Machine-learning estimates, not calculations

Task: estimate the surrogate r²SCAN result for Cu migration by the interstitial mechanism in BAs (F-43m) (zinc-blende, charge 0).
Answer: migration barrier 1.03 eV

Task: estimate the ML-predicted r²SCAN result for interstitial Sn (Sn_{i}) diffusion in θ-aluminum oxide (q=+2).
Answer: migration barrier 1.17 eV

Q: What does ML-predicted r²SCAN give for interstitial Hf (Hf_{i}) diffusion in bixbyite yttria (q=+2)?
A: The migration barrier is 2.18 eV.

Q: What does ML-HSE06 give for vacancy-assisted diffusion of substitutional Br on O sites in tetragonal stannous oxide (q=+1)?
A: The migration barrier is 2.21 eV.

Q: What does ML-predicted r²SCAN give for vacancy-assisted diffusion of substitutional N on S sites in zinc-blende ZnS (q=-1)?
A: The migration barrier is 2.63 eV.

Q: What does estimated r²SCAN give for interstitial Cr (Cr_{i}) diffusion in wurtzite aluminum nitride (q=+1)?
A: The migration barrier is 2.11 eV.

Task: estimate the ML-r²SCAN result for Ta migration by the vacancy mechanism in TiSi2 (Fddd) (C54, on Si's site, paired with a vacancy of Si).
Answer: migration barrier 1.77 eV

Task: estimate the estimated r²SCAN result for vacancy-assisted diffusion of substitutional Pt on N sites in rock-salt titanium mononitride.
Answer: migration barrier 3.51 eV

Q: What does ML-r²SCAN give for interstitial Au (Au_{i}) diffusion in zinc-blende boron nitride (q=0)?
A: The migration barrier is 1.43 eV.

Q: What does estimated r²SCAN give for interstitial vanadium diffusion in monoclinic hafnia (q=+5)?
A: The migration barrier is 2.17 eV.

Q: What does surrogate r²SCAN give for interstitial S (S_{i}) diffusion in 3C-silicon carbide (q=+1)?
A: The migration barrier is 1.84 eV.

Task: estimate the ML-r²SCAN result for Br migration by the interstitial mechanism in YOF (R-3m) (rhombohedral, charge +3).
Answer: migration barrier 1.67 eV